Surrogate-model predictions for possibly hypothetical materials

[ML-DFT (r2SCAN)] SnNb3S6 (P63/mcm), neutral Nb vacancy, Nb-rich: formation enthalpy = 5.06 eV
[ML-r2SCAN+rVV10] Ba4In7AsP7Pd (P3), neutral In vacancy, In-rich: formation enthalpy = 1.37 eV
[ML-r2SCAN+U] NiFe2(PO4)2 (P2_1/c, no. 14), neutral O vacancy, O-rich: formation enthalpy = 4.80 eV
[ML-DFT (r2SCAN)] NASICON-type MgTi4(PO4)6, neutral O vacancy, O-rich: formation enthalpy = 4.63 eV
[ML-DFT (r2SCAN)] Sr3(PO4)2 (R-3m, no. 166), neutral Sr vacancy, Sr-rich: formation enthalpy = 10.35 eV
[ML-r2SCAN+rVV10] Gd4Au7P6 (Im-3m, no. 229), neutral Au vacancy, Au-rich: formation enthalpy = 0.18 eV
[ML-r2SCAN+rVV10] KTl2Zn2AuS7 (P222_1, no. 17), neutral Au vacancy, Au-rich: formation enthalpy = 1.84 eV
[ML-DFT (r2SCAN)] Lu6Al2C (Fm-3m), neutral Al vacancy, Al-rich: formation enthalpy = 3.11 eV
[ML-r2SCAN+U] FePO4 (P3_121, no. 152), neutral O vacancy, O-rich: formation enthalpy = 4.09 eV
[ML-DFT (r2SCAN)] Ge8OS7 (Fm-3m, no. 225), neutral S vacancy, S-rich: formation enthalpy = 1.96 eV
[ML-DFT (r2SCAN)] RaSb2O6 (P-31m, no. 162), neutral O vacancy, O-rich: formation enthalpy = 3.99 eV
[ML-DFT (r2SCAN)] Na2LiMg2In3 (P-4m2), neutral Na vacancy, Na-rich: formation enthalpy = 0.59 eV
[ML-DFT (r2SCAN)] O2NiFeAl4 (R-3m, no. 166), neutral O vacancy, O-rich: formation enthalpy = 4.92 eV
[ML-DFT (r2SCAN)] Y4Pd3Pt (Pmm2), neutral Pt vacancy, Pt-rich: formation enthalpy = 2.94 eV
[ML-r2SCAN+D4] BiGeTe3 (P-31m), neutral Te vacancy, Te-rich: formation enthalpy = 1.35 eV
[ML-r2SCAN+rVV10] TlAlP2S7 (C2), neutral S vacancy, S-rich: formation enthalpy = 1.03 eV
[ML-DFT (r2SCAN)] K3Ge3In (C2/m, no. 12), neutral K vacancy, K-rich: formation enthalpy = 1.31 eV
[ML-DFT (r2SCAN)] Ni2GaSi (P2_1, no. 4), neutral Si vacancy, Si-rich: formation enthalpy = 0.99 eV
[ML-DFT (r2SCAN)] Ti4O (P4/m, no. 83), neutral O vacancy, O-rich: formation enthalpy = 6.21 eV
[ML-r2SCANh] BeThSiO5 (P21/c), neutral O vacancy, O-rich: formation enthalpy = 6.26 eV
[ML-DFT (r2SCAN)] Ba2Au7Ga (P-4m2, no. 115), neutral Au vacancy, Au-rich: formation enthalpy = 0.39 eV
[ML-DFT (r2SCAN)] Sr2RhZnN (P4/mmm, no. 123), neutral N vacancy, N-rich: formation enthalpy = 2.71 eV
[ML-r2SCAN+rVV10] Rb3Ti3Ta7S25 (P6_3, no. 173), neutral Ta vacancy, Ta-rich: formation enthalpy = 6.22 eV
[ML-DFT (r2SCAN)] ZnAlON (Pmc2_1, no. 26), neutral Al vacancy, Al-rich: formation enthalpy = 9.68 eV
[ML-DFT (r2SCAN)] B2 PbTe, neutral Pb vacancy, Pb-rich: formation enthalpy = 0.90 eV
[ML-r2SCAN+U] ZnMg2NiO4 (Cmce, no. 64), neutral O vacancy, O-rich: formation enthalpy = 5.45 eV
[ML-DFT (r2SCAN)] Sr3CaNb2O9 (P-3m1), neutral Ca vacancy, Ca-rich: formation enthalpy = 9.08 eV
[ML-DFT (r2SCAN)] Sr2Pt3ZnSn4 (P-4m2, no. 115), neutral Sr vacancy, Sr-rich: formation enthalpy = 3.63 eV
[ML-r2SCAN+rVV10] CaTh2Se3 (P-3m1, no. 164), neutral Se vacancy, Se-rich: formation enthalpy = 4.71 eV
[ML-DFT (r2SCAN)] Mn2InN (P4/nmm, no. 129), neutral N vacancy, N-rich: formation enthalpy = 1.60 eV
[ML-DFT (r2SCAN)] CuPt3O4 (Pm-3n), neutral O vacancy, O-rich: formation enthalpy = 2.32 eV
[ML-DFT (r2SCAN)] Ti2MoN (P63/mmc), neutral Mo vacancy, Mo-rich: formation enthalpy = 2.39 eV